Estimated by a model fitted to DFT

Task: estimate the ML-r²SCAN+rVV10 result for PdCoO$_2$ (0001) [R-3m] covered by SrAg$_5$ (0001) [P6/mmm].
Answer: interface separation energy 3.5 J/m²

Q: What does ML-r²SCAN+rVV10 give for I4/mcm W5Si3(100) on P-6m2 WN(0001)?
A: The interface separation energy is 4 J/m².

Task: estimate the ML-r²SCAN+rVV10 result for LiGa (110) [Fd-3m] covered by LuPd (111) [Pm-3m].
Answer: interface separation energy 2 J/m²

Q: What does ML-r²SCAN+rVV10 give for AuSn (10-11) [P6$_3$/mmc] covered by Zr$_2$Ni (110) [I4/mcm]?
A: The interface separation energy is 3.3 J/m².

Q: What does ML-r²SCAN+rVV10 give for MgGeO$_3$ (110) [C2/c] covered by Ga$_4$GeO$_8$ (20-1) [C2/m]?
A: The interface separation energy is 0.7 J/m².

Task: estimate the ML-r²SCAN+rVV10 result for AlAsO$_4$ (10-12) [P3$_1$21] covered by Cr$_2$AlC (0001) [P6$_3$/mmc] (remark: this method failed a lab check: work of separation).
Answer: interface separation energy 2.8 J/m²

Task: estimate the ML-r²SCAN+rVV10 result for Al(111) on Ga2O3(100) (β-gallia structure) (remark: this method failed a lab check: a work of adhesion's change between two substrates).
Answer: work of interfacial separation per unit area 0.8 J/m²

Task: estimate the ML-r²SCAN+rVV10 result for Ag(111) on VC(110) (rock salt structure) (remark: this method has passed no lab check, and failed one on pairs that react).
Answer: work of interfacial separation per unit area 2.5 J/m²

Task: estimate the ML-r²SCAN+rVV10 result for Cu$_3$Au (111) in contact with Ta$_2$Si (112) (remark: this method has passed no lab check, and failed one on pairs that react).
Answer: work of interfacial separation per unit area 3.2 J/m²

Task: estimate the ML-r²SCAN+rVV10 result for P-31m Ta2N(0001) on Im-3m W(111).
Answer: interface separation energy 5.4 J/m²

Q: What does ML-r²SCAN+rVV10 give for Ir$_2$P (110) [Fm-3m] covered by FeCo (110) [Pm-3m]?
A: The interface separation energy is 4.5 J/m².

Task: estimate the ML-r²SCAN+rVV10 result for K$_2$Te (110) [Fm-3m] covered by Co$_2$MnAl (100) [Fm-3m] (remark: this method failed a lab check: work of separation).
Answer: interface separation energy 0.9 J/m²

Q: What does ML-r²SCAN+rVV10 give for MnAs (10-11) [P6$_3$/mmc] covered by Hf$_3$Te$_2$ (001) [I4/mmm]?
A: The interface separation energy is 0.6 J/m².

Task: estimate the ML-r²SCAN+rVV10 result for Fm-3m Pt(111) on Pnma IrSi(010).
Answer: interface separation energy 4 J/m²

Task: estimate the ML-r²SCAN+rVV10 result for Ta$_5$Ge$_3$ (110) [I4/mcm] covered by Ir (100) [Fm-3m].
Answer: interface separation energy 6 J/m²

Q: What does ML-r²SCAN+rVV10 give for LaS (100) [Fm-3m] covered by FePt (100) [P4/mmm]?
A: The interface separation energy is 1.9 J/m².